{"compound": "monoclinic Mg3Ga5Bi9Sb8", "space_group": "#11", "method": "ML-r²SCAN+rVV10", "predicted E_gap [eV]": 0.00}